Sr3Cr2S6 (space group R-3c), S on Cr's site by ML-HSE06 (remark: further charges may be stable) → donor level (+/0) above E$_v$ 0.70 eV